Machine-learning estimates, not calculations

zinc tin antimonide (110) [I-42d]/titanium disulfide (0001) [P-3m1] junction / ML-r2SCAN+rVV10 / work of separation per unit area: 0.4 J m-2
C2/m Nb6C5(11-1) on Fd-3m C(100) / ML-r2SCAN+rVV10 (remark: this method failed a lab check: work of separation) / work of separation per unit area: 3.7 J m-2
trinickel silicide (110) [Pm-3m]/pentaniobium trisilicide (100) [I4/mcm] junction / ML-r2SCAN+rVV10 / work of separation per unit area: 5.1 J m-2
TaRu(110) [P4/mmm]/ZrRu(100) [Pm-3m] junction / ML-r2SCAN+rVV10 / work of separation per unit area: 5.3 J m-2